Learned estimates of DFT results for materials that may not exist (not calculations).

## largely disordered Zr$_{3}$Tc/HfO$_{2}$
ML-r2SCAN results
remark: a learned potential made the glass; this method failed a lab check
effective metal work function: 3.5 eV